Estimates, from a fitted model

For each compound: ML-estimated C12 [GPa]; ML-estimated volume per atom V₀ [Å³]
HoNa2: 10.9, 37.7
Cu0.74Mg0.26: 85, 13.49
HgS0.2Se0.8: 46.8, 27.3
Cu0.1Te0.9: 15.7, 31.7
SrFe: 18.5, 32.2
PbHN: 18.5, 16.18
Mg0.15Nb0.85PbO3: 70, 13.73
Ag2Dy2GeO9Pb3: 54, 15.97